SnTa$_2$O$_6$ in C2/c, tantalum-site nickel, at the chemical potential limit most favorable to the defect by ML-r2SCAN with HSE06 band edges (remark: further charges may be stable) -> formation energy with Fermi level in mid gap 1.50 eV
Li$_2$ZnS$_2$ in P3m1, sulfur-site carbon, at the chemical potential limit most favorable to the defect by ML-r2SCAN with HSE06 band edges (remark: further charges may be stable) -> formation energy with Fermi level in mid gap 4.16 eV
cobalt triarsenide in Im$\bar{3}$, arsenic-site tin, at the chemical potential limit most favorable to the defect by ML-r2SCAN with HSE06 band edges (remark: further charges may be stable) -> formation energy with Fermi level in mid gap 0.01 eV
stannic selenide in P2$_1$/c, selenium on the tin site, at the chemical potential limit most favorable to the defect by ML-r2SCAN+rVV10 with HSE06 band edges (remark: further charges may be stable) -> formation energy with Fermi level in mid gap 1.04 eV
MgZnSi$_2$As$_4$ in I$\bar{4}$, zinc on the magnesium site, at the chemical potential limit most favorable to the defect by ML-r2SCAN with HSE06 band edges (remark: further charges may be stable) -> formation energy with Fermi level in mid gap -0.09 eV
Sr6Y2Ga4O15 in C2, Si on Ga's site, in the growth that favours it most by ML-r2SCAN with HSE06 band edges (remark: further charges may be stable) -> formation energy with Fermi level in mid gap -0.69 eV
BaPt$_2$S$_3$ in P4$_1$2$_1$2, sulfur-site chlorine, at the chemical potential limit most favorable to the defect by ML-r2SCAN with HSE06 band edges (remark: further charges may be stable) -> formation energy with Fermi level in mid gap 1.88 eV
MgBe8Zn8Hg3S20 in C2, F on S's site by an ML model of the study of a defect (r2SCAN+rVV10, against HSE06's band edges, with one trapped carrier's self-interaction removed) (remark: further charges may be stable) -> defect's formation energy in mid-gap, under the growth that favours it 1.70 eV
CaMg$_3$TiN$_4$ in Cm, vacant nitrogen site, at the chemical potential limit most favorable to the defect by ML-r2SCAN with HSE06 band edges (remark: further charges may be stable) -> formation energy with Fermi level in mid gap 0.76 eV
MgZnTeS in R3m, magnesium on the zinc site, at the chemical potential limit most favorable to the defect by ML-r2SCAN with HSE06 band edges (remark: further charges may be stable) -> formation energy with Fermi level in mid gap 0.13 eV
barium molybdate(VI) in P2$_1$/m, vacant molybdenum site, at the chemical potential limit most favorable to the defect by ML-r2SCAN with HSE06 band edges (remark: further charges may be stable) -> formation energy with Fermi level in mid gap 5.03 eV
Cu$_3$GaAl$_2$S$_6$ in C2, copper-site zirconium, at the chemical potential limit most favorable to the defect by ML-r2SCAN with HSE06 band edges (remark: further charges may be stable) -> formation energy with Fermi level in mid gap 3.46 eV